Rough figures, taken from calculations and perturbed at random.

The entry for a PtSeS/In2Se3-tet heterobilayer (remark: this method failed a lab check: barrier for holes) records the approximate r2SCAN+rVV10 with HSE06 band edges valence-band edge of the bottom layer above that of the top layer as about 1.2 eV.
With approximate HSE06, the charge-state transition level (0/1-) under the CBM for a C–H defect pair (C_{Si}–H_{i}) in zinc-blende SiGe (ordered alloy phase) (remark: C_Si–H_i(-1) can rearrange into a lower defect; C_Si–H_i can rearrange into a lower defect) is 0.3 eV.
In approximate HSE06, the segregation energy relative to bulk silicon associated with C in place of Ge or Si at the interface of Si0.75Ge0.25 on Si(110) (1.19×10¹⁴ per cm²) (remark: the alloy is an ordered stand-in) is -0.11 eV.
If approximate HSE06 is used for migration of the Al_{Cd}–V_{Cd} pair in zinc-blende CdTe (charge state -1), the resulting highest TS energy among impurity hops is 1.47 eV.
Result for substitutional Al on Si site 5 (1 Ti and 4 Si neighbours) in plane 1 of the a-Ti0.50Si0.50/Si contact (wide sample 6), approximate r2SCAN (VASP, relaxed) level, segregation energy E_seg from the bulk: about -1.1 eV.
